NiC$_{4}$N$_{2}$H$_{8}$O$_{4}$ homobilayer
functional: ML-r2SCAN+rVV10
remark: this method failed a lab check
separation work: 0.549 J/m^2

InTeI homobilayer
functional: ML-r2SCAN+rVV10
remark: this method failed a lab check
separation work: 0.197 J/m^2

bilayer VNi2Te2
functional: ML-r2SCAN+rVV10
remark: this method failed a lab check
separation work: 0.381 J/m^2

GaTeBr homobilayer
functional: ML-r2SCAN+rVV10
remark: this method failed a lab check
separation work: 0.207 J/m^2

TaPtTe$_{5}$ homobilayer
functional: ML-r2SCAN+rVV10
remark: this method failed a lab check
separation work: 0.348 J/m^2

bilayer GaSnTe
functional: ML-r2SCAN+rVV10
remark: this method failed a lab check
separation work: 0.243 J/m^2

Sr$_{3}$Fe$_{2}$O$_{5}$Br$_{2}$ homobilayer
functional: ML-r2SCAN+rVV10
remark: this method failed a lab check
separation work: 0.317 J/m^2

VAgP$_{2}$Se$_{6}$ homobilayer
functional: ML-r2SCAN+rVV10
remark: this method failed a lab check
separation work: 0.263 J/m^2